Compound & Symmetry & Functional & Intraband plasma frequency [eV] \\
\hline
Ca6InN & C2/m & ML-r2SCAN+rVV10 & 2.37 \\
Si$_{4}$InP & C2/c & ML-r²SCAN & 1.49 \\
La$_{5}$Ni$_{2}$Cu & I4/mcm & ML-r²SCAN & 2.42 \\
Ni2RhZn2 & C2/m & ML-r²SCAN & 4.33 \\
LaNi2P2 & I4/mmm & ML-r²SCAN & 4.40 \\
Ba$_{5}$V$_{4}$Zn & P4/mmm & ML-r²SCAN & 2.10 \\
LaAu$_{2}$SbPd & P4/nmm & ML-r²SCAN & 3.74 \\
La$_{3}$WZn$_{2}$ & P4/mmm & ML-r²SCAN & 3.76 \\
Ba$_{2}$PdGa$_{7}$ & P4mm & ML-r²SCAN & 4.43 \\
CoOSi & P2$_{1}$/m & ML-r²SCAN & 2.45 \\
PdBa$_{3}$Ga$_{8}$ & Pm-3m & ML-r²SCAN & 3.04 \\
TiFeRuIr & F-43m & ML-r²SCAN & 3.14 \\